Estimated by a model fitted to DFT

cubic ZrRu(110) on a cubic HfC(100) substrate by ML-predicted r²SCAN+rVV10 => work of separation 2.96 J/m²
Pnnm NiSb2(010) on R-3c LaAlO3(11-20) by ML-predicted r²SCAN+rVV10 (remark: this method failed a lab check: work of separation) => work of separation 0.83 J/m²
P63/mmc Os(10-11) on P6/mmm LaCu2(0001) by ML-predicted r²SCAN+rVV10 => work of separation 4.18 J/m²
orthorhombic AgCuS(010) on a cubic SrTiO3(100) substrate by ML-predicted r²SCAN+rVV10 => work of separation 0.4 J/m²
bcc Ta(110) on an orthorhombic Ca2SnO4(101) substrate by ML-predicted r²SCAN+rVV10 (remark: this method failed a lab check: work of separation) => work of separation 2.35 J/m²
zircon-type ZrSiO4(110) on a trigonal Se(10-10) substrate by ML-predicted r²SCAN+rVV10 => work of separation 0.21 J/m²
α-Pt2Si(101) on a tetragonal InBi(001) substrate by ML-predicted r²SCAN+rVV10 => work of separation 1.27 J/m²
cubic Ge(110) on a rhombohedral KNdS2(0001) substrate by ML-predicted r²SCAN+rVV10 => work of separation 0.34 J/m²